Estimates, from a fitted model

Answer: the room-temperature ML-estimated refractive index of K₂CrTe₄ is 3.2.
Figure 3. Structure of Sm₄IrPb (F-43m), whose ML-estimated lattice constant a is 11.9 angstroms.
A: Ca2TiO4 has an ML-estimated Debye temperature of 613 K.
Slide 4: Rb2Hg3Se4 (P2/c) at a glance
ML-estimated energy gap: 1.77 eV